Surrogate-model predictions

Within surrogate r2SCAN+rVV10, P63/mmc BN(0001) on P-3m1 CaMg2As2(0001) is found to have a work of separation of 0.4 J m-2. Within surrogate r2SCAN+rVV10, aluminum arsenide (100) deposited on Ga₂AsP(001) [zincblende (100)] is found to have a work of separation of 3 J m-2. P63/mmc Be(0001) on P63/mmc TaS2(0001) was studied in surrogate r2SCAN+rVV10, where its work of separation equals 0.7 J m-2. Within surrogate r2SCAN+rVV10, rhodium(001) bonded to C-ended Ti₃AlC(001) (antiperovskite type) (remark: this method has passed no lab check, and failed one on pairs that react) is found to have a work of separation of 4.9 J m-2. Within surrogate r2SCAN+rVV10, tungsten disilicide (001) deposited on PdCu₃(100) is found to have a work of separation of 3.9 J m-2. Within surrogate r2SCAN+rVV10, dysprosium dihydride (111) deposited on BaPd(010) is found to have a work of separation of 0.8 J m-2. Within surrogate r2SCAN+rVV10, FeNi(001) deposited on zirconium nitride (100) is found to have a work of separation of 2.6 J m-2. Hf₅Ge₃(101̄0) deposited on strontium tungstate (001) was studied in surrogate r2SCAN+rVV10 (remark: this method failed a lab check: work of separation), where its work of separation equals 1.9 J m-2.